Calculated results with some random noise added

- monoclinic HfO2, pair made of barium replacing hafnium and niobium replacing hafnium: approximate DFT-HSE06 (remark: the host may rearrange around Ba_Hf–Nb_Hf(+1)) (-/+) thermodynamic transition level above the valence band edge 1.09 eV